Estimated by a model fitted to DFT

compound; theory; remark; interfacial work of separation [J m⁻²]
film of tetragonal ZnGeP2(100) on palmierite-type Ba3P2O8(01-15); ML-estimated r²SCAN+rVV10; -; 0.6
film of monoclinic As2Se3(010) on cubic CsF(100); ML-estimated r²SCAN+rVV10; -; 0.25
interface between Zn(0001) and LiTaO3(10−10); ML-estimated r²SCAN+rVV10; this method failed a lab check: a work of adhesion's change between two substrates; 0.55
P63/mmc MnAs(10-10) on Im-3m Cr(111); ML-estimated r²SCAN+rVV10; -; 2.92
Fd-3m TiW(110) [bcc (110)] on P-6m2 NbN(10-12); ML-estimated r²SCAN+rVV10; -; 4.61
film of tetragonal Sn(100) on cubic Cu3NbSe4(110); ML-estimated r²SCAN+rVV10; this method failed a lab check: work of separation; 0.72
P4/nmm PbClF(001) on R-3m Ba3Nb2O8(01-12); ML-estimated r²SCAN+rVV10; -; 0.48
film of rhombohedral NaHoS2(10-14) on cubic PrN(100); ML-estimated r²SCAN+rVV10; -; 0.91